Surrogate-model predictions

ML-predicted r²SCAN+rVV10 predicts that MnIr (110) deposited on RbLuS2 (0001) (remark: this method failed a lab check: work of separation) has a work per unit area to separate the interface into two free surfaces of 0.4 J/m2.